non-crystalline AgPSe (atomic ratio Ag:P:Se = 23:14:63) was studied in ML-DFT (r2SCAN) (remark: a learned potential made the glass), where its low-frequency dielectric constant equals 19.1.

non-crystalline SiSeS (atomic ratio Si:Se:S = 23:19:58) was studied in ML-DFT (r2SCAN) (remark: a learned potential made the glass), where its low-frequency dielectric constant equals 4.88.

non-crystalline CoFeSiN (atomic ratio Co:Fe:Si:N = 26:21:36:17, ρ = 2.934 g/cm³) was studied in ML-DFT (r2SCAN) (remark: a learned potential made the glass), where its low-frequency dielectric constant equals 16.1.

Within ML-DFT (r2SCAN), non-crystalline Si21.2Ta10.4O68.4 (remark: a learned potential made the glass) is found to have a low-frequency dielectric constant of 6.77.

Within ML-DFT (r2SCAN), non-crystalline Sn20.3Mg12.8Si4.5O62.4 (remark: a learned potential made the glass) is found to have a low-frequency dielectric constant of 12.2.

Within ML-DFT (r2SCAN), amorphous Zn68Ga19In13 oxide (remark: a learned potential made the glass) is found to have a low-frequency dielectric constant of 12.8.

non-crystalline GeSbSe (atomic ratio Ge:Sb:Se = 26:25:49) was studied in ML-DFT (r2SCAN) (remark: a learned potential made the glass), where its low-frequency dielectric constant equals 22.7.

Within ML-DFT (r2SCAN), non-crystalline In21.4Ti9.6Zr5.9O63.1 (remark: a learned potential made the glass) is found to have a low-frequency dielectric constant of 20.4.

Within ML-DFT (r2SCAN), non-crystalline Ti12.7Al11.6Hf10.9O64.7 (remark: a learned potential made the glass) is found to have a low-frequency dielectric constant of 18.1.

Within ML-DFT (r2SCAN), non-crystalline Si–La–O–N (38.1 at.% Si, 3.3 at.% La, 13.5 at.% O and 45.1 at.% N) (remark: a learned potential made the glass) is found to have a low-frequency dielectric constant of 9.4.

Within ML-DFT (r2SCAN), non-crystalline Si25.8B6.6Al2.4O65.2 (remark: a learned potential made the glass) is found to have a low-frequency dielectric constant of 3.81.

Within ML-DFT (r2SCAN), amorphous Zr49Ti31Y20 oxide (remark: a learned potential made the glass) is found to have a low-frequency dielectric constant of 24.0.

amorphous Zr30Si27Ta22Hf21 oxide was studied in ML-DFT (r2SCAN) (remark: a learned potential made the glass), where its low-frequency dielectric constant equals 13.9.

Within ML-DFT (r2SCAN), non-crystalline Sr43.3Ga5.4O51.3 (remark: a learned potential made the glass) is found to have a low-frequency dielectric constant of 13.6.

amorphous Ta49La32Ni19 oxide was studied in ML-DFT (r2SCAN) (remark: a learned potential made the glass), where its low-frequency dielectric constant equals 20.1.

amorphous La73Hf27 oxynitride with 15% N was studied in ML-DFT (r2SCAN) (remark: a learned potential made the glass), where its low-frequency dielectric constant equals 25.3.

Within ML-DFT (r2SCAN), non-crystalline B28.8Mg8.8La4.2O58.2 (remark: a learned potential made the glass) is found to have a low-frequency dielectric constant of 7.27.

Within ML-DFT (r2SCAN), amorphous Ge52S13Se35 (remark: a learned potential made the glass) is found to have a low-frequency dielectric constant of 20.1.

non-crystalline Ba38.7B9.1O52.3 was studied in ML-DFT (r2SCAN) (remark: a learned potential made the glass), where its low-frequency dielectric constant equals 15.8.

non-crystalline InTe (atomic ratio In:Te = 36:64) was studied in ML-DFT (r2SCAN) (remark: a learned potential made the glass), where its low-frequency dielectric constant equals 22.1.

Within ML-DFT (r2SCAN), non-crystalline ZrSiNH (atomic ratio Zr:Si:N:H = 13:34:33:20, ρ = 2.621 g/cm³) (remark: a learned potential made the glass) is found to have a low-frequency dielectric constant of 12.7.

non-crystalline Hf–Mg–Zr–O–N (19.7 at.% Hf, 17 at.% Mg, 7 at.% Zr, 28.1 at.% O and 28.1 at.% N) was studied in ML-DFT (r2SCAN) (remark: a learned potential made the glass), where its low-frequency dielectric constant equals 20.7.

Within ML-DFT (r2SCAN), non-crystalline K18Si16.3B9.7O56 (remark: a learned potential made the glass) is found to have a low-frequency dielectric constant of 5.78.

non-crystalline Sn26.1Al5.6In3.1O65.2 was studied in ML-DFT (r2SCAN) (remark: a learned potential made the glass), where its low-frequency dielectric constant equals 14.0.

Within ML-DFT (r2SCAN), amorphous Si12Ge6Se82 (remark: a learned potential made the glass) is found to have a low-frequency dielectric constant of 7.04.

Within ML-DFT (r2SCAN), non-crystalline Si–Y–Ba–Mg–O–N (17.3 at.% Si, 11.3 at.% Y, 6.4 at.% Ba, 5.2 at.% Mg, 53.2 at.% O and 6.6 at.% N) (remark: a learned potential made the glass) is found to have a low-frequency dielectric constant of 11.5.

non-crystalline Ga17.1In16.2Mg8.3O58.3 was studied in ML-DFT (r2SCAN) (remark: a learned potential made the glass), where its low-frequency dielectric constant equals 13.2.

Within ML-DFT (r2SCAN), non-crystalline GeSbS (atomic ratio Ge:Sb:S = 55:6:39) (remark: a learned potential made the glass) is found to have a low-frequency dielectric constant of 21.0.

Within ML-DFT (r2SCAN), non-crystalline Ti28.2B6.2O65.6 (remark: a learned potential made the glass) is found to have a low-frequency dielectric constant of 24.6.

amorphous Si86Nb14 oxide was studied in ML-DFT (r2SCAN) (remark: a learned potential made the glass), where its low-frequency dielectric constant equals 4.67.

amorphous Sn48Ta22As17In13 oxide was studied in ML-DFT (r2SCAN) (remark: a learned potential made the glass), where its low-frequency dielectric constant equals 14.5.

non-crystalline Si19.2Sn7.4Hf5.4In1.7O66.4 was studied in ML-DFT (r2SCAN) (remark: a learned potential made the glass), where its low-frequency dielectric constant equals 7.7.